Approximate values from a learned model for possibly hypothetical materials

ML-r2SCAN+U run on Cs3K3Bi2O6 (space group P2_1), at a temperature of 300 K finished: lattice thermal conductivity κl in the absence of isotopic disorder = 0.50 W m⁻¹ K⁻¹
ML-r²SCAN run on Ca4Fe2Cu26S10O13 (space group C2), at a temperature of 300 K finished: lattice thermal conductivity κl in the absence of isotopic disorder = 0.95 W m⁻¹ K⁻¹
ML-r²SCAN run on AgCuBeSiS4 (space group I-4), at a temperature of 300 K finished: lattice thermal conductivity κl in the absence of isotopic disorder = 2.89 W m⁻¹ K⁻¹
ML-r²SCAN run on Ca6SiO8 (space group Fm-3m), temperature: 300 finished: isotopically pure average lattice thermal conductivity at 300 K (r2SCAN, BTE) = 8.0 W m⁻¹ K⁻¹
ML-r²SCAN run on CaZnSi2O6 (space group C2/c) finished: isotopically pure average lattice thermal conductivity at 300 K (r2SCAN, BTE) = 5.4 W m⁻¹ K⁻¹
ML-r2SCAN+rVV10 run on Cs4Si3GeP4Pb4 (space group I-42m), temperature: 300 finished: isotopically pure average lattice thermal conductivity at 300 K (r2SCAN, BTE) = 0.33 W m⁻¹ K⁻¹
ML-r²SCAN run on Cs2TlRhF6 (space group Fm-3m), at a temperature of 300 K finished: lattice thermal conductivity κl in the absence of isotopic disorder = 0.72 W m⁻¹ K⁻¹
ML-r²SCAN run on BaAlGaSnO6 (space group P4_122), at a temperature of 300 K finished: lattice thermal conductivity κl in the absence of isotopic disorder = 5.3 W m⁻¹ K⁻¹
ML-r²SCAN run on Sr2AlSbO6 (space group Fm-3m), at a temperature of 300 K finished: lattice thermal conductivity κl in the absence of isotopic disorder = 8.6 W m⁻¹ K⁻¹
ML-r²SCAN run on AuGaS2 (space group I-42d), at a temperature of 300 K finished: lattice thermal conductivity κl in the absence of isotopic disorder = 0.51 W m⁻¹ K⁻¹
ML-r2SCAN+U run on Sr4GdTaO8 (space group P2_1), at a temperature of 300 K finished: lattice thermal conductivity κl in the absence of isotopic disorder = 1.79 W m⁻¹ K⁻¹
ML-r2SCAN+U run on MnFeP3S7O4 (space group P-1), at a temperature of 300 K finished: lattice thermal conductivity κl in the absence of isotopic disorder = 1.77 W m⁻¹ K⁻¹
ML-r²SCAN run on Fr2AsOF5 (space group I4mm) finished: isotopically pure average lattice thermal conductivity at 300 K (r2SCAN, BTE) = 0.61 W m⁻¹ K⁻¹
ML-r2SCAN+rVV10 run on RbSrBr3 (space group Pnma), at a temperature of 300 K finished: lattice thermal conductivity κl in the absence of isotopic disorder = 0.40 W m⁻¹ K⁻¹
ML-r²SCAN run on Ga5P3Se3 (space group Pmm2) finished: isotopically pure average lattice thermal conductivity at 300 K (r2SCAN, BTE) = 12.7 W m⁻¹ K⁻¹
ML-r²SCAN run on HgPdO3 (space group Pnma) finished: isotopically pure average lattice thermal conductivity at 300 K (r2SCAN, BTE) = 6.3 W m⁻¹ K⁻¹